# Estimates from a network trained on simulations for materials that may not exist (not simulated directly)

molybdenum(110)/Sr3P2O8(0001) interface | ML-r²SCAN+rVV10 with HSE06 band edges (remark: this method failed a lab check) | φ_Bn 3.58 eV
tantalum diboride (10-11)/RbHoSe2(10-14) interface | ML-r²SCAN+rVV10 with HSE06 band edges (remark: this method failed a lab check; 4f levels left out) | φ_Bn 0.91 eV